Machine-learning estimates, not calculations

crystal, space group, system, method, result
GaN, P63mc, "Ag_int^+1, wurtzite", ML-predicted r2SCAN, hopping barrier for long-range diffusion 0.86 eV
GaSb, -, "interstitial Hf atom in charge state +2, zinc-blende", ML-r2SCAN, migration barrier 1.61 eV
SiC, -, "Cl on the C site paired with a C vacancy with charge -1, 3C", surrogate HSE06, migration enthalpy 4.06 eV
orthorhombic YF3, -, interstitially diffusing Ta in charge state +2, estimated r2SCAN, kinetic barrier to long-range diffusion 1.67 eV
Y3Al5O12, Ia-3d, "interstitial Ru diffusion, garnet, charge +1", surrogate r2SCAN, rate-limiting migration barrier 1.04 eV
In2O3, Ia-3, "migration of interstitial tantalum, bixbyite, charge +3", ML-r2SCAN, energy barrier for diffusion (excluding formation) 1.87 eV
CdTe, F-43m, "migration of interstitial zirconium, zinc-blende, charge +1", ML-r2SCAN, migration barrier 1.27 eV
CaF2, Fm-3m, "Ga migration by the interstitial mechanism, fluorite-type, charge -1", ML-predicted r2SCAN, long-range migration barrier 0.76 eV
ZnSe, F-43m, "Te migration by the vacancy mechanism, zinc-blende, on Se's site, paired with a vacancy of Se, charge +2", surrogate HSE06, kinetic barrier to long-range diffusion 1.71 eV
β-Si3N4, -, "mobile interstitial C, q = 0", ML-estimated r2SCAN, migration barrier 1.13 eV
ZnS, F-43m, "W atom at an interstitial site carrying total charge +2, zinc-blende", ML-r2SCAN, diffusion barrier 1.17 eV
LaAlO3, R-3c, "Pd migration by the interstitial mechanism, rhombohedral, charge +4", ML-r2SCAN, migration barrier 2.72 eV
LiTaO3, -, "mobile interstitial As, q = +3, rhombohedral", estimated r2SCAN, energy barrier for diffusion (excluding formation) 1.89 eV
tetragonal ZrO2, -, +2 state of the Se interstitial, ML-predicted r2SCAN, migration barrier 1.45 eV
ZnO, -, "interstitially diffusing Si in the 0 charge state, wurtzite", estimated HSE06, activation energy for migration 1.01 eV
HfO2, -, "B_int, q = -3, polar orthorhombic", surrogate r2SCAN, long-range migration barrier 1.29 eV
Sc2O3, Ia-3, "Ta migration by the vacancy mechanism, bixbyite, on Sc's site, paired with a vacancy of Sc, charge -2", ML-estimated r2SCAN, migration enthalpy 3.22 eV
Si, -, "C_Si–V_Si complex, q = 0, diamond-cubic", ML-predicted HSE06, migration barrier 2.78 eV
BN, -, "interstitially diffusing Pd with charge 0, zinc-blende", surrogate HSE06, energy barrier for diffusion (excluding formation) 1.29 eV
AlN, P63mc, "Ba migration by the vacancy mechanism, wurtzite, on Al's site, paired with a vacancy of Al, charge -4", ML-r2SCAN, migration barrier 3.07 eV
GeO2, P3121, "Ba migration by the interstitial mechanism, α-quartz, charge +2", ML-estimated r2SCAN, migration barrier 0.45 eV
BeO, P63mc, "interstitial In in charge state +1, wurtzite", ML-predicted HSE06, migration barrier 1.23 eV
θ-Al2O3, -, Ru(i) in charge state 0, ML-r2SCAN, migration energy 0.65 eV
Cu2O, Pn-3m, "N atom at an interstitial site [-1], cuprite", ML-predicted r2SCAN, migration barrier 0.95 eV